ML estimates for possibly hypothetical materials:

* tetragonal FeTiO3 (space group No. 87), W atom occupying a Ti lattice site (W_Ti): an ML model of the study of a defect (r2SCAN, against HSE06's band edges) (remark: further charges may be stable) formation energy of the defect with the Fermi level at mid-gap, under growth conditions that favour it 0.75 eV
* orthorhombic ordered CdSe0.75S0.25 (space group No. 31), In interstitial defect (In_i): an ML model of the study of a defect (r2SCAN, against HSE06's band edges) (remark: further charges may be stable) formation energy of the defect with the Fermi level at mid-gap, under growth conditions that favour it 1.00 eV
* orthorhombic Li3P7 (space group No. 19), P monovacancy (V_P), in the growth that favours it most: ML-r2SCAN with HSE06 band edges (remark: further charges may be stable) E_form (EF at midgap) 1.88 eV
* Cu2AsO4 (space group P-1), Mg on O's site, in the growth that favours it most: ML-r2SCAN with HSE06 band edges (remark: further charges may be stable) E_form (EF at midgap) 3.59 eV
* Bi7Nb3O18 (space group P1), interstitial H: an ML model of the study of a defect (r2SCAN, against HSE06's band edges) (remark: further charges may be stable) formation energy of the defect with the Fermi level at mid-gap, under growth conditions that favour it 0.13 eV
* HfTiO4 (space group P21212), interstitial Zn: an ML model of the study of a defect (r2SCAN, against HSE06's band edges, with one trapped carrier's self-interaction removed) (remark: further charges may be stable) formation energy of the defect with the Fermi level at mid-gap, under growth conditions that favour it -1.08 eV
* triclinic Li4WO5 (space group No. 2), Mg atom occupying a Li lattice site (Mg_Li), in the growth that favours it most: ML-r2SCAN with HSE06 band edges (remark: further charges may be stable) E_form (EF at midgap) -1.15 eV
* orthorhombic ordered In0.2Al0.8Sb (space group No. 44), Ti atom occupying an Al lattice site (Ti_Al), in the growth that favours it most: ML-r2SCAN+rVV10 with HSE06 band edges (remark: further charges may be stable) E_form (EF at midgap) 1.65 eV
* monoclinic Y3BiTe6 (space group No. 6), Cu interstitial defect (Cu_i): an ML model of the study of a defect (r2SCAN, against HSE06's band edges) (remark: further charges may be stable) formation energy of the defect with the Fermi level at mid-gap, under growth conditions that favour it 0.53 eV
* monoclinic Gd2TaO5 (space group No. 14), F atom occupying an O lattice site (F_O), in the growth that favours it most: ML-r2SCAN with HSE06 band edges (remark: further charges may be stable) E_form (EF at midgap) 0.83 eV
* tetragonal Sr3BeO4 (space group No. 121), Sb atom occupying an O lattice site (Sb_O): an ML model of the study of a defect (r2SCAN, against HSE06's band edges) (remark: further charges may be stable) formation energy of the defect with the Fermi level at mid-gap, under growth conditions that favour it 3.33 eV
* LiCa(CO3)(OH) (space group P3m1), interstitial O, in the growth that favours it most: ML-r2SCAN with HSE06 band edges (remark: further charges may be stable) E_form (EF at midgap) 1.99 eV
* rhombohedral Ga7Se10 (space group No. 155), I atom occupying a Se lattice site (I_Se), in the growth that favours it most: ML-r2SCAN+rVV10 with HSE06 band edges (remark: further charges may be stable) E_form (EF at midgap) 1.14 eV
* tetragonal CaLa2Se4 (space group No. 122), La monovacancy (V_La), in the growth that favours it most: ML-r2SCAN+rVV10 with HSE06 band edges (remark: further charges may be stable) E_form (EF at midgap) 1.06 eV
* rhombohedral Y7Mg6TaN2O16 (space group No. 155), Mg-on-O antisite defect (Mg_O), in the growth that favours it most: ML-r2SCAN with HSE06 band edges (remark: further charges may be stable) E_form (EF at midgap) 2.46 eV
* monoclinic Ba5GeTe6 (space group No. 12), Te interstitial (Te_i), in the growth that favours it most: ML-r2SCAN+rVV10 with HSE06 band edges (remark: further charges may be stable) E_form (EF at midgap) 1.22 eV